Values estimated by a neural network for known or invented materials (not first-principles results):

* LiCaO<sub>2</sub> (0001) surface (No. 194): ML-DFT (r2SCAN) surface energy 0.66 J/m²
* amorphous Ti65Ca24B11 oxynitride with 30% N: ML-r2SCAN with HSE06's shift (remark: a learned potential made the glass; this method failed a lab check) estimated Tauc optical gap 3.39 eV
* a-Hf<sub>0.71</sub>Al<sub>0.12</sub>W<sub>0.11</sub>Si<sub>0.06</sub>O<sub>2.05</sub>: ML-r2SCAN+rVV10 (remark: a learned potential made the glass) density 7.91 g cm⁻³
* a-S<sub>62</sub>Si<sub>13</sub>Te<sub>25</sub>: ML-r2SCAN with HSE06's shift (remark: a learned potential made the glass; this method failed a lab check) estimated Tauc optical gap 1.12 eV